HfB₂–GaN (0001̄) interface by ML-r2SCAN with HSE06 band edges (remark: this method failed a lab check) => n-type Schottky barrier height 0.4 eV
YSi–F-terminated diamond (001) interface by ML-r2SCAN with HSE06 band edges (remark: this method failed a lab check) => n-type Schottky barrier height 0.4 eV
CuS₂–SiGe (001) interface by ML-r2SCAN with HSE06 band edges (remark: this method failed a lab check) => n-type Schottky barrier height 0.4 eV
Gd on GaN(10-10) by ML-r2SCAN with HSE06 band edges (remark: this method failed a lab check; 4f levels left out) => n-type Schottky barrier height 0.7 eV
RuO₂–O-terminated diamond (001) interface by ML-r2SCAN with HSE06 band edges (remark: this method failed a lab check) => n-type Schottky barrier height 3.1 eV
FeNi–GaN (0001̄) interface by ML-r2SCAN with HSE06 band edges (remark: this method failed a lab check) => n-type Schottky barrier height 1.1 eV
CaAl₂–CdSe (101̄0) interface by ML-r2SCAN with HSE06 band edges (remark: this method failed a lab check) => n-type Schottky barrier height -0.4 eV
LaSi₂–AlN (0001) interface by ML-r2SCAN with HSE06 band edges (remark: this method failed a lab check) => n-type Schottky barrier height 1.9 eV
YZn–Ge (111) interface by ML-r2SCAN with HSE06 band edges (remark: this method failed a lab check) => n-type Schottky barrier height 0.4 eV
MgGa₂–AlGaN₂ (101̄0) interface by ML-r2SCAN with HSE06 band edges (remark: this method failed a lab check) => n-type Schottky barrier height 1.9 eV
YIr–InGaAs₂ (001) interface by ML-r2SCAN with HSE06 band edges (remark: this method failed a lab check) => n-type Schottky barrier height -0.4 eV
PdGe–4H-SiC (0001) interface by ML-r2SCAN with HSE06 band edges (remark: this method failed a lab check) => n-type Schottky barrier height 1.6 eV
MnPt₃–4H-SiC (0001̄) interface by ML-r2SCAN with HSE06 band edges (remark: this method failed a lab check) => n-type Schottky barrier height 1.0 eV
Tl–ZnO (0001̄) interface by ML-r2SCAN with HSE06 band edges (remark: this method failed a lab check) => n-type Schottky barrier height 0.8 eV
Co₂Si–Ge (001) interface by ML-r2SCAN with HSE06 band edges (remark: this method failed a lab check) => n-type Schottky barrier height 0.6 eV
VIr₃–diamond (001) interface by ML-r2SCAN with HSE06 band edges (remark: this method failed a lab check) => n-type Schottky barrier height 4.3 eV
Ti₃Sb–BP (001) interface by ML-r2SCAN with HSE06 band edges (remark: this method failed a lab check) => n-type Schottky barrier height 0.9 eV
AuCu–diamond (110) interface by ML-r2SCAN with HSE06 band edges (remark: this method failed a lab check) => n-type Schottky barrier height 3.9 eV
W₂B–Si (001) interface, with segregated Bi by ML-r2SCAN with HSE06 band edges (remark: this method failed a lab check) => n-type Schottky barrier height 0.4 eV
ScCu on Si(110) by ML-r2SCAN with HSE06 band edges (remark: this method failed a lab check) => n-type Schottky barrier height 0.3 eV
ScNi₂Ga–AlN (101̄0) interface by ML-r2SCAN with HSE06 band edges (remark: this method failed a lab check) => n-type Schottky barrier height 2.5 eV
V4As3 on SiGe(110) by ML-r2SCAN with HSE06 band edges (remark: this method failed a lab check) => n-type Schottky barrier height 0.7 eV
Ti₃SiC₂–AlGaSb₂ (001) interface by ML-r2SCAN with HSE06 band edges (remark: this method failed a lab check) => n-type Schottky barrier height 0.4 eV
Nb₃Sn–AlN (0001) interface by ML-r2SCAN with HSE06 band edges (remark: this method failed a lab check) => n-type Schottky barrier height 2.4 eV